# Estimates from a network trained on simulations for known or invented materials (not simulated directly)

A neutral Rh vacancy in intermetallic CoRh (No. 194) (Rh-rich conditions) was studied in ML-r²SCAN, where its defect formation energy equals 1.80 eV.